Rough figures, taken from calculations and perturbed at random.

Based on approximate DFT-r2SCAN, the metastable (-4/-3) level relative to the valence band maximum for a complex of a vacant aluminum site and a substitutional silicon impurity at the aluminum site in alpha-Al2O3 (R-3c) (remark: Si_Al–v_Al(-4) may not be converged; Si_Al–v_Al can rearrange into a lower defect) is estimated at 6.72 eV.
The metastable (+1/+2) level relative to the valence band maximum that approximate DFT-r2SCAN assigns to a complex of interstitial hydrogen and a substitutional carbon impurity at the oxygen site in corundum (Al2O3) is about 0.9 eV.
Checked the approximate DFT-HSE06 metastable (-1/0) level relative to the valence band maximum for a complex of substitutional nitrogen and substitutional aluminum in Ge and got 0.1 eV.
Estimated metastable (-1/0) level relative to the valence band maximum for Al on Hf's site next to Y on Hf's site in HfO2 (Pca21) (approximate DFT-r2SCAN): about 0.65 eV.
In the approximate DFT-r2SCAN description of a complex of a vacant phosphorus site and a substitutional nitrogen impurity at the phosphorus site in GaP (remark: N_P–v_P can rearrange into a lower defect), the metastable (+2/+3) level relative to the valence band maximum is -0.20 eV.
Within the approximate DFT-r2SCAN approximation, the metastable (-2/-1) level relative to the valence band maximum for a complex of a substitutional germanium impurity at the aluminum site and a substitutional germanium impurity at the aluminum site in sapphire (Al2O3) takes the value about 4.60 eV.
[approximate DFT-r2SCAN] The metastable (+3/+4) level relative to the valence band maximum for a complex of interstitial nitrogen and a substitutional titanium impurity at the hafnium site in m-HfO2 (remark: Ti_Hf–N_i can rearrange into a lower defect) is about -0.39 eV.
Approximate DFT-HSE06 puts the metastable (+4/+5) level relative to the valence band maximum for a complex of a vacant magnesium site and a substitutional nitrogen impurity at the oxygen site in MgO (remark: N_O–v_Mg(+5) may not be converged; N_O–v_Mg can rearrange into a lower defect) at about 0.6 eV.
The entry for a complex of a substitutional strontium impurity at the zirconium site and a substitutional aluminum impurity at the zirconium site in monoclinic ZrO2 (P2_1/c) records the approximate DFT-HSE06 metastable (-3/-2) level relative to the valence band maximum as 2.39 eV.
The approximate DFT-HSE06 result for the metastable (+2/+3) level relative to the valence band maximum of a substitutional carbon impurity at the oxygen site in c-In2O3 is about 1.30 eV.
